Machine-learning estimates, not calculations

We ran surrogate HSE06 on S on the C site beside Ag at a Si site in 4H-SiC (P63mc) and found that its binding energy (positive if they attract) (Ag_Si(-2) + S_C(+2) → Ag_Si–S_C(0)) is 2.75 eV.
We ran surrogate HSE06 on the V_O-Cu_i pair in α-Al2O3 (remark: shallow levels aren't counted) and found that its energy of the -1/-3 transition below the conduction band bottom is 0.09 eV.
We ran surrogate HSE06 on S on N's site next to a vacancy of Ga in wurtzite GaN and found that its pair binding energy (S_N(+1) + v_Ga(0) → S_N–v_Ga(+1)) is 1.83 eV.
We ran surrogate HSE06 on Pd occupying one Si site immediately neighbouring an extra Si atom between lattice sites in diamond cubic Si (Fd-3m) and found that its binding energy, neutral complex from neutral partners is 2.47 eV.